{"formula": "CuZn(110) in contact with Co2Si-structured Ni₂Si(101)", "xc": "ML-r²SCAN+rVV10", "remark": "this method failed a lab check", "work of separation (WoS) [J/m^2]": 3.24}
{"formula": "amorphous Si86Ta7Y7 oxide", "xc": "an ML model of a learned potential", "density (d) [g/cm3]": 2.70}
{"formula": "Ti₂MnCoPd₂Ga₂", "sg": "P4̄m2, tetragonal", "xc": "ML-r²SCAN", "enthalpy of formation [eV atom⁻¹]": -0.52}
{"formula": "β-(Al₀.₁₂₅Ga₀.₈₇₅)₂O₃/β-Al₀.₅In₀.₅GaO₃ heterostructure, pseudomorphic on β-Ga₂O₃(010)", "xc": "an ML model of a dielectric-dependent hybrid + spin-orbit coupling", "remark": "this method failed a lab check", "barrier height for electrons going from the first layer to the second layer [eV]": -0.36}
{"formula": "W₃MoSe₄S₄", "sg": "P3m1, trigonal", "case": "temp. 300 K", "xc": "ML-r²SCAN+rVV10", "isotopically pure lattice thermal conductivity [W m-1 K-1]": 77}
{"formula": "MoMg on amorphous ZrO2", "xc": "ML-r²SCAN", "remark": "a learned potential made the glass", "unrelaxed W_sep [J/m^2]": 2.09}
{"formula": "Cu₂HgGeS₄", "sg": "I4̄2m, tetragonal", "case": "zinc-on-copper substitution", "xc": "ML-r²SCAN with HSE06 band edges", "remark": "further charges may be stable", "charge-state transition level (+/0) referenced to the VBM [eV]": 1.08}
{"formula": "TiW₂O₈", "sg": "P2/c, monoclinic", "case": "(0 1 1) surface plane", "xc": "ML-r²SCAN", "IP [eV]": 8.96}
{"formula": "LaPt2 on F-terminated diamond(001)", "xc": "ML-r²SCAN", "areal energy density of the interface [J/m^2]": -2.77}
{"formula": "Sc₈ZnC₄", "sg": "C2/m, monoclinic", "case": "(1 0 1) surface plane", "xc": "ML-r²SCAN", "surface energy [J/m^2]": 1.32}
{"formula": "Y₅Sb₃", "sg": "I4/mcm, tetragonal", "xc": "ML-r²SCAN", "ω_p [eV]": 2.11}
{"formula": "GdHoRh₂O₆", "sg": "Pnma, orthorhombic", "xc": "an ML model of an optimally tuned hybrid with spin-orbit coupling", "remark": "4f levels left out", "predicted band gap [eV]": 2.53}
{"formula": "BaZn₂Si₂O₇", "sg": "Cmcm, orthorhombic", "case": "lithium-on-zinc substitution", "xc": "ML-HSE06", "remark": "further charges may be stable", "charge-state transition level (0/-) referenced to the VBM [eV]": 0.72}
{"formula": "TlAl₃Te₅", "sg": "C2/m, monoclinic", "case": "temperature: 300", "xc": "ML-r²SCAN", "average LTC at 300 K excluding isotope scattering, from r2SCAN Boltzmann transport calculations [W m-1 K-1]": 0.40}
{"formula": "MgBeSb₈Se₇S₇", "sg": "P1̄, triclinic", "xc": "ML-HSE06+D3", "predicted band gap [eV]": 1.55}
{"formula": "AlAs₁₂C₆N₁₀", "sg": "Pmm2, orthorhombic", "xc": "ML-r²SCAN", "compression modulus [GPa]": 25.1}